At the ML-HSE06 level, Ba$_3$As$_3$N$_7$ (P2/c) shows an estimated band gap of 3.49 eV.
At the ML-r²SCAN+rVV10 with HSE06 band edges level, a Cu(111)/LaScO$_3$(001) stack shows an electron injection barrier of 2.49 eV.
According to ML-r²SCAN+rVV10, K3Ti3Cu3PbSe10 (P-6) has a bulk elastic modulus of 41.0 GPa.
According to ML-r²SCAN+rVV10, Y$_5$Sc$_5$Cu$_2$Te$_8$ (Cmm2) has a bulk elastic modulus of 70 GPa.
At the ML model of the study of adsorption in HSE06 (starting from r²SCAN's structures) level, the (1 0 0) surface plane of Gd$_3$GaS (Pm-3m) shows a HSE06 adsorption energy of CO of -2.04 eV.
According to ML-HSE06, Li$_8$Cu$_{12}$H$_{15}$C$_{10}$N$_{25}$ (P-1) has an estimated band gap of 2.65 eV.
According to ML-r2SCAN, NaLi$_2$In$_4$Rh$_5$F$_{30}$ (P-3) has a high-frequency dielectric constant of 2.78.
According to ML-r²SCAN with HSE06 band edges, the interface between Ca$_5$Si$_3$ and 3C-SiC(100) (remark: this method failed a lab check) has an electron injection barrier of 0.46 eV.
According to ML-RPBE, the (10-10) surface plane of ZrCr$_3$RuAu$_5$ (P-6m2) has a hydrogen adsorption energy calculated with the RPBE functional of -0.31 eV.
At the ML-r²SCAN with HSE06's shift level, amorphous Ta79Al21 oxide (remark: a learned potential made the glass; this method failed a lab check) shows an estimated Tauc gap of 4.75 eV.
At the ML-r2SCAN level, dilute-limit Al incorporation in bcc rhenium shows a solution enthalpy referenced to the pure solute element of -0.53 eV.
At the ML-r2SCAN level, Ta in Pd at 550 K shows a free energy of solute segregation to grain boundaries of -0.05 eV.
At the ML-r2SCAN level, the neutral Mn vacancy (VMn) in Y$_3$MnSi$_5$ (Fdd2) (in the manganese-rich limit) shows a formation enthalpy of 0.57 eV.
At the ML-r²SCAN+rVV10 level, the In(101)/1L SnS junction shows an energy per unit area to separate the interface into unrelaxed slabs of 0.50 J/m².
According to ML-r²SCAN+rVV10, amorphous Ge36In25Ca24Zn15 oxide (remark: a learned potential made the glass) has a modulus of elasticity in tension of 83 GPa.
According to ML-DD-r²SCANH with spin-orbit coupling, Sc$_8$V$_7$WO$_{32}$ (P1) has an estimated band gap of 2.11 eV.